Crystal & Space group & Case & Functional & Remark & Result \\
\hline
hexagonal SrMg3Cd2 & P6/mmm & neutral Sr vacancy defect, Sr-rich & ML-DFT (r2SCAN) & - & defect formation enthalpy ΔH_f 2.27 eV \\
Cm AlGa3N4(010) [wurtzite (11-20)] on Fm-3m SrO(100) & - & - & ML-r2SCAN+rVV10 with HSE06 band edges & - & VBO (film − the substrate) 1.34 eV \\
triclinic Y2TaZn5As2N4 & P1 & - & ML-DFT (r2SCAN) & - & Drude plasma frequency 2.44 eV \\
cubic Ti2ReZn & Fm-3m & - & ML-DFT (r2SCAN) & - & modulus of elasticity in shear 69 GPa \\
Cu2ZrMg & P63/mmc & (21-30) surface & ML-DFT-PBEsol & - & γ_surf 1.76 J/m² \\
monoclinic Li2C6H2Te4·2H2O & C2/m & - & ML-DFT (r2SCAN) & - & ε_s 8.9 \\
cubic InAs & F-43m & H in an interstitial position & an ML model of the study of a defect (r2SCAN+rVV10, against HSE06's band edges) & further charges may be stable & ΔE_f of the defect at midgap under optimal growth conditions for its formation 1.42 eV \\
PdCu3/BeTe(001) Schottky contact & - & - & ML-DFT (r2SCAN) & - & interface energy per unit area 0.90 J/m² \\
cubic PtAl2 & Fm-3m & (110) face & ML-DFT (r2SCAN) & - & ΔE_O* (r2SCAN) -1.39 eV \\
orthorhombic RaHfTe2S & Pnma & - & ML-hybrid DFT (HSE06) & - & predicted bandgap energy 0.67 eV \\
tetragonal TaPt2Zn & P4/mmm & neutral Zn vacancy defect, Zn-rich & ML-DFT (r2SCAN) & - & defect formation enthalpy ΔH_f 1.51 eV \\
monoclinic NaLiAgF6 & C2/c & - & ML-hybrid DFT (HSE06) & - & high-frequency dielectric constant ε_∞ 2.70 \\
AuCr gate on a-Al2O3, with 2 interfacial O atoms per nm² & - & - & ML-DFT (r2SCAN) & a learned potential made the glass & unrelaxed W_sep 1.66 J/m² \\
Pb2HgLaO6 & P-1 & (001) surface, from the bulk band edges & ML-hybrid DFT (HSE06) & - & IP 6.13 eV \\
largely disordered In3Hf on amorphous ZrO2 & - & - & ML-DFT (r2SCAN) & a learned potential made the glass & unrelaxed W_sep 1.67 J/m² \\
tetragonal Pd6AlSn & P4/mmm & (113) face & an ML model of the study of adsorption in HSE06 (starting from r2SCAN's structures) & - & ΔE_ads(CO) at the HSE06 level -1.66 eV \\
interface between Cu3Au(111) and LaScO3(100) (orthorhombic perovskite type) & - & - & ML-r2SCAN+rVV10 & this method failed a lab check & work of separation W_sep 1.12 J/m² \\
Ni4Co & C2/c & (021) surface & ML-RPBE & - & vacuum work function 4.58 eV \\
rhombohedral BaAg2S3 & R-3m & (0001) face & ML-r2SCAN+rVV10 & - & γ_surf 0.37 J/m² \\
rhombohedral LaInNO & R-3m & (01-12) face, from the bulk band edges & ML-DFT (r2SCAN) & - & IP 3.67 eV \\
orthorhombic MnNiVO4 & Imma & - & ML-r2SCAN+U & - & conduction-band effective mass 3.9 m0 \\
triclinic Ta3In4NiAt4O24 & P-1 & - & ML-hybrid DFT (HSE06) & - & predicted bandgap energy 1.15 eV \\
amorphous SiO2/HfO2 with an oxide layer of 75% Mo and 25% Bi & - & - & ML-DFT (r2SCAN) & a learned potential made the glass; this method failed a lab check; the HfO2 is largely crystalline & V_t shift -0.406 V \\
monoclinic Ba2HgO2Cl2 & C2/m & - & ML-HSEsol & - & high-frequency dielectric constant ε_∞ 3.28 \\